Estimates for ideal, clean interfaces

We ran surrogate r2SCAN+rVV10 on tetragonal TiAl(001) on a rhombohedral NaYS2(0001) substrate (remark: this method failed a lab check: work of separation) and found that its work of separation is 0.28 J/m^2.
We ran surrogate r2SCAN+rVV10 on cubic TiW(111) [bcc (111)] on a TaN(10-11) [P-6m2] substrate and found that its work of separation is 4.87 J/m^2.
We ran surrogate r2SCAN+rVV10 on P21/c MoO2(010) on Pm-3m YAg(110) and found that its work of separation is 2.58 J/m^2.
We ran surrogate r2SCAN+rVV10 on Pnma PdSi(011) on P63/m Nb3Se4(11-20) and found that its work of separation is 1 J/m^2.
When cubic CuI(110) on a cubic CrN(100) substrate is calculated with surrogate r2SCAN+rVV10, the work of separation is 0.69 J/m^2.
When rock-salt NdN(100) on a trigonal Tm2O2S(01-11) substrate is calculated with surrogate r2SCAN+rVV10, the work of separation is 1.56 J/m^2.
When bcc W(110) on an orthorhombic SrZnO2(100) substrate is calculated with surrogate r2SCAN+rVV10 (remark: this method failed a lab check: work of separation), the work of separation is 1.75 J/m^2.
When hexagonal Ta2GaC(0001) on a tetragonal W5Si3(101) substrate is calculated with surrogate r2SCAN+rVV10, the work of separation is 5.03 J/m^2.
We ran surrogate r2SCAN+rVV10 on hexagonal Tc(10-10) on a tetragonal BaWO4(001) substrate (remark: this method failed a lab check: work of separation) and found that its work of separation is 1.08 J/m^2.
We ran surrogate r2SCAN+rVV10 on orthorhombic Pt3Ge2(100) on a cubic PtAl(110) substrate and found that its work of separation is 3.33 J/m^2.
When AlB2-type ThNi2(10-10) on a CrB-type NiB(110) substrate is calculated with surrogate r2SCAN+rVV10, the work of separation is 5.06 J/m^2.
When cubic ScPt3(111) on an anti-Ruddlesden–Popper Ca4Bi2O(001) substrate is calculated with surrogate r2SCAN+rVV10 (remark: this method failed a lab check: work of separation), the work of separation is 1.68 J/m^2.